Rough figures, taken from calculations and perturbed at random

formula	symmetry	case	theory	result
GeO2	P3121	Pt migration by the interstitial mechanism, α-quartz, charge 0	approximate r2SCAN meta-GGA	migration barrier (along [0 0 1]) 0.35 eV
c-Si	-	Ge–Al defect pair (Ge_{Si}–Al_{Si})	approximate HSE06 hybrid DFT	binding energy (positive if they attract) (between neutral defects) 0.2 eV